Values estimated by a neural network for possibly hypothetical materials:

amorphous Ni56Pb33Zr11 / ML-r2SCAN (remark: a learned potential made the glass; the modulus is about 15% above a fully relaxed glass's) / Young's modulus: 54 GPa